Machine-learning estimates, not calculations

Calculations on P3121 Te(10-10) on Fd-3m ZnCr2O4(100) with ML-r²SCAN+rVV10 yield a work of separation of 0.52 J m⁻².

Calculations on the MgGeAs₂(100) [I-42d]/Mg₂SiO₄(101) [Pnma] interface with ML-r²SCAN+rVV10 yield a work of separation of 1.59 J m⁻².

Calculations on Fm-3m Co2FeSi(110) on P42/mnm MnF2(110) with ML-r²SCAN+rVV10 (remark: this method failed a lab check: work of separation) yield a work of separation of 0.89 J m⁻².

With ML-r²SCAN+rVV10, we obtain for P6222 TaGe2(0001) on P63/mmc Hf3Al3C5(0001) a work of separation of 2.94 J m⁻².

With ML-r²SCAN+rVV10, we obtain for Hf(0001) on LiAlO2(100) (γ-LiAlO2 structure) (remark: this method failed a lab check: a work of adhesion's change between two substrates) a work of separation of 0.89 J m⁻².

With ML-r²SCAN+rVV10, we obtain for the Sc₂C(0001) [P-3m1]/WSe₂(0001) [P6₃/mmc] interface (remark: this method failed a lab check: work of separation) a work of separation of 2.03 J m⁻².

With ML-r²SCAN+rVV10, we obtain for the YbSi₂(11-21) [P6/mmm]/GaP(110) [F-43m] interface (remark: this method failed a lab check: work of separation) a work of separation of 1.21 J m⁻².

With ML-r²SCAN+rVV10, we obtain for the TaIr₃(110) [Pm-3m]/ScRh₃(110) [Pm-3m] interface a work of separation of 6.94 J m⁻².

Calculations on P63/mmc GaS(0001) on P42/mnm MgF2(110) with ML-r²SCAN+rVV10 yield a work of separation of 0.25 J m⁻².

With ML-r²SCAN+rVV10, we obtain for the Mo₂B(211) [I4/mcm]/CrSb(0001) [P6₃/mmc] interface a work of separation of 3.18 J m⁻².

With ML-r²SCAN+rVV10, we obtain for the RuGa₂(001) [Fddd]/HfO₂(111) [Fm-3m] interface a work of separation of 0.86 J m⁻².

Calculations on the TiGe₂(010) [Fddd]/PbS(100) [Fm-3m] interface with ML-r²SCAN+rVV10 (remark: this method failed a lab check: work of separation) yield a work of separation of 0.71 J m⁻².

With ML-r²SCAN+rVV10, we obtain for the Co(111) [Fm-3m]/WP₂(010) [Cmc2₁] interface a work of separation of 2.78 J m⁻².

Calculations on the Hf₃Si₂(110) [P4/mbm]/Ta₆S(001) [C2/c] interface with ML-r²SCAN+rVV10 yield a work of separation of 4.53 J m⁻².

Calculations on the TaS₂(0001) [P6₃/mmc]/LiPd(0001) [P-6m2] interface with ML-r²SCAN+rVV10 yield a work of separation of 2.81 J m⁻².

With ML-r²SCAN+rVV10, we obtain for the ZrMo₂(110) [Fd-3m]/Ti₃O(10-11) [P-31c] interface a work of separation of 4.17 J m⁻².